1. Sc2Ti3Ga2CoNi3 in Amm2, #38: ML-r²SCAN ρλ along the worst axis 41 ×10⁻¹⁶ Ω m²
2. hafnium nitride iodide (HfNI) in C2/m, #12: ML-r2SCAN+rVV10 and r2SCAN centre of the most intense infrared absorption band 438 1/cm
3. CsLaZnTe3 in Cmcm, #63, absolute temperature 300 K: ML-r2SCAN+rVV10 lattice thermal diffusivity (D_lat) 0.8 mm²/s
4. CoIn3 in Cmmm, #65: ML-r²SCAN absorptive part of the interband relative permittivity at 0.75 eV 30
5. Se8O in Pca21: ML-r2SCAN+rVV10 shifted to the HSE06 gap predicted absorption onset relative to the band gap 0.15 eV
6. Y3InPd8 in R3m, #160: ML-r²SCAN stiffness matrix element C33 193 GPa
7. CaVO3 in Cmcm, (112) surface: ML-r²SCAN predicted surface bandgap E_g 1.5 eV
8. Li3In(BS3)2 in P21/c, #14: ML-r²SCAN vibrational free energy F_vib at T = 1000 K -275 meV/atom
9. MgSc3GeN5 in P2/m, #10: ML-r2SCAN shifted to the HSE06 gap c-axis refractive index at 589 nm 2.9
10. VFe6Co2Sn3O20 in Pm, #6, absolute temperature 300 K: ML-r2SCAN+U 90% quantile of the κ_L-weighted phonon frequency distribution 172 1/cm
11. YMn11B in P1: ML-r²SCAN maximum sphere-projected spin moment 3.6 μ_B
12. K2P2S6 in Immm: ML-r2SCAN+rVV10 linear pressure coefficient of E_g -75 meV/GPa
13. GeHg2ZnAl4 in R-3m, #166: ML-r²SCAN smallest intraband plasma frequency 6.5 eV
14. CaAgSb in P63/mmc, #194: ML-r2SCAN+rVV10 spectral width of the hyperbolic regime 0.00 eV
15. Ra2In(CO3)2F3 in Pbcn: ML-r²SCAN Debye characteristic temperature from the first moment of the phonon spectrum 836 K
16. Cu2MgSnTe4 in R3, #146: ML-r²SCAN energy separation between the two highest valence bands 0.00 eV